Estimated by a model fitted to DFT

- 4H-silicon carbide, interstitial chlorine atom paired with an interstitial fluorine atom: ML-hybrid DFT (HSE06) binding energy (positive if they attract) (Cl_i(-1) + F_i(-1) → Cl_i–F_i(-2)) 0.27 eV
- ferroelectric orthorhombic hafnium oxide, zirconium on the hafnium site paired with an interstitial copper atom: ML-hybrid DFT (HSE06) binding energy (positive if they attract) (Zr_Hf(0) + Cu_i(-1) → Zr_Hf–Cu_i(-1)) 0.22 eV
- wurtzite AlN (space group P63mc), Fe on Al's site next to interstitial N: ML-estimated hybrid DFT (HSE06) binding energy (positive if they attract) (Fermi level at the conduction band's bottom) -0.54 eV
- sapphire (alumina), tin on the aluminum site paired with an oxygen monovacancy: ML-predicted hybrid DFT (HSE06) binding energy (positive if they attract) (Sn_Al(-1) + v_O(-1) → Sn_Al–v_O(-2)) 2.45 eV